Within ML-HSE06+SOC, the junction between InGaSb (In fraction 0.3125) and Al₀.₈₇₅Ga₀.₁₂₅As₀.₃₁₂₅Sb₀.₆₈₇₅ (substrate: GaSb(001)) (remark: this method failed a lab check) is found to have an E_c(Al₀.₈₇₅Ga₀.₁₂₅As₀.₃₁₂₅Sb₀.₆₈₇₅) - E_c(In₀.₃₁₂₅Ga₀.₆₈₇₅Sb) of 0.4 eV.